Surrogate-model predictions

monoclinic HfO2, C_i defect with the Si_Hf substitutional defect as its nearest neighbour | estimated HSE06 | binding energy for E_F pinned at the conduction band's bottom 0.45 eV